Estimates for ideal, clean interfaces

| crystal | method | remark | result |
|---|---|---|---|
| cubic Mo3Ga(110) on a cubic Co2MnGa(110) substrate | surrogate r2SCAN+rVV10 | - | interface separation energy 4.77 J/m2 |
| Cmcm NiB(111) on Fddd TiGe2(111) | surrogate r2SCAN+rVV10 | - | interface separation energy 2.12 J/m2 |
| tetragonal Ti4O5(001) on a cubic ZrN(100) substrate | surrogate r2SCAN+rVV10 | - | interface separation energy 2.02 J/m2 |
| cubic Pd13Te3(100) on a trirutile MgSb2O6(100) substrate | surrogate r2SCAN+rVV10 | this method failed a lab check: work of separation | interface separation energy 1.42 J/m2 |
| Im-3m Nb(111) on P63/mmc Sr(0001) | surrogate r2SCAN+rVV10 | - | interface separation energy 1.82 J/m2 |
| cubic LaPd3(100) on a TiSi2(010) (Fddd) substrate | surrogate r2SCAN+rVV10 | - | interface separation energy 3.55 J/m2 |
| cubic Yb(100) on an orthorhombic IrGe(001) substrate | surrogate r2SCAN+rVV10 | - | interface separation energy 3.02 J/m2 |
| monoclinic Nb6C5(11-1) on a cubic TbHg(111) substrate | surrogate r2SCAN+rVV10 | - | interface separation energy 3.19 J/m2 |
| L12 Ni3Si(100) on an orthorhombic VB(010) substrate | surrogate r2SCAN+rVV10 | - | interface separation energy 6.14 J/m2 |
| Pnma Sr2Sn(001) on F-43m InP(100) | surrogate r2SCAN+rVV10 | - | interface separation energy 1.27 J/m2 |
| hexagonal Re(10-10) on an orthorhombic Sr2Si(100) substrate | surrogate r2SCAN+rVV10 | this method failed a lab check: work of separation | interface separation energy 2.03 J/m2 |
| cubic FeCo(110) on a trigonal SnS2(0001) substrate | surrogate r2SCAN+rVV10 | this method failed a lab check: work of separation | interface separation energy 2.33 J/m2 |
| monoclinic MoTe2(001) on a tetragonal TiAl(001) substrate | surrogate r2SCAN+rVV10 | - | interface separation energy 2.08 J/m2 |
| rhombohedral AlF3(01-12) on a tetragonal Zr3GeO8(001) substrate | surrogate r2SCAN+rVV10 | - | interface separation energy 1.43 J/m2 |
| Pm-3m CoAl(110) on Fm-3m Ac(111) | surrogate r2SCAN+rVV10 | - | interface separation energy 2.66 J/m2 |
| Al(111)/MoN-terminated δ-MoN-type MoN(11−20) stack | surrogate r2SCAN+rVV10 | this method has passed no lab check, and failed one on pairs that react | work of interfacial separation per unit area 3.2 J/m2 |
| NaCl-type InTe(111) on a tetragonal Nb3Si2(111) substrate | surrogate r2SCAN+rVV10 | - | interface separation energy 2.23 J/m2 |
| ζ-Fe2N-type W2C(101) on a monoclinic Pt6Si5(001) substrate | surrogate r2SCAN+rVV10 | - | interface separation energy 4.58 J/m2 |
| tetragonal TaAs(001) on a WC-type ZrTe(10-10) substrate | surrogate r2SCAN+rVV10 | - | interface separation energy 2.15 J/m2 |
| Pbcn V2C(010) on I4/mmm Pt2Si(112) | surrogate r2SCAN+rVV10 | - | interface separation energy 3.73 J/m2 |
| B2 TmTl(111) on a tetragonal CaHCl(001) substrate | surrogate r2SCAN+rVV10 | this method failed a lab check: work of separation | interface separation energy 0.52 J/m2 |
| hexagonal La10Si8O3(10-10) on a MgCu2-type ZrW2(111) substrate | surrogate r2SCAN+rVV10 | - | interface separation energy 3.42 J/m2 |
| rhombohedral MoB2(10-14) on a tetragonal K2MgH4(001) substrate | surrogate r2SCAN+rVV10 | this method failed a lab check: work of separation | interface separation energy 0.87 J/m2 |
| tetragonal Pt3Ge(101) on a cubic ZnSe(110) substrate | surrogate r2SCAN+rVV10 | this method failed a lab check: work of separation | interface separation energy 1.16 J/m2 |
| Cmcm ZrSi(001) on P63/mmc Re(0001) | surrogate r2SCAN+rVV10 | - | interface separation energy 4.19 J/m2 |
| hexagonal PdTe(0001) on a monoclinic NbSb2(10-1) substrate | surrogate r2SCAN+rVV10 | - | interface separation energy 1.42 J/m2 |
| cubic Ir(111) on a hexagonal Cd(10-11) substrate | surrogate r2SCAN+rVV10 | - | interface separation energy 3.16 J/m2 |
| cubic Nb3Sn(100) on a cubic AlP(110) substrate | surrogate r2SCAN+rVV10 | this method failed a lab check: work of separation | interface separation energy 2.2 J/m2 |
| cubic Nb3Pt(110) on a tetragonal TiAl(101) substrate | surrogate r2SCAN+rVV10 | - | interface separation energy 4.13 J/m2 |
| hexagonal MnAs(10-10) on a trigonal La2O3(01-11) substrate | surrogate r2SCAN+rVV10 | this method failed a lab check: work of separation | interface separation energy 0.78 J/m2 |
| A15 Nb3Te(110) on a rhombohedral BaSiF6(10-10) substrate | surrogate r2SCAN+rVV10 | this method failed a lab check: work of separation | interface separation energy 0.41 J/m2 |
| cubic Ag2O(110) on an orthorhombic LaLuO3(001) substrate | surrogate r2SCAN+rVV10 | - | interface separation energy 1.49 J/m2 |